Task: estimate the ML-r2SCAN+rVV10 and r2SCAN result for Ba3BiP (Pnma).
Answer: hole polaron mass 1.31 m_e

Task: estimate the ML-r2SCAN+rVV10 and r2SCAN result for Rb2AgBiF6 (Fm-3m).
Answer: hole polaron mass 2.67 m_e

Task: estimate the ML-r2SCAN result for Rb2MoO4 (rubidium molybdate) (Fddd).
Answer: hole polaron mass 17.7 m_e

Task: estimate the ML-r2SCAN result for Mg2Cd6PRhSe9 (P-3).
Answer: hole polaron mass 2.40 m_e

Q: What does ML-r2SCAN+rVV10 and r2SCAN give for Cs2Pt(OH)6 (P-3)?
A: The hole polaron mass is 16.4 m_e.

Q: What does ML-r2SCAN give for AcBO3 (P2_1/m)?
A: The hole polaron mass is 6.0 m_e.

Q: What does ML-r2SCAN give for SrSe (strontium selenide) (Cc)?
A: The hole polaron mass is 1.57 m_e.

Q: What does ML-r2SCAN give for Cd2Al2Te5 (C2)?
A: The hole polaron mass is 0.62 m_e.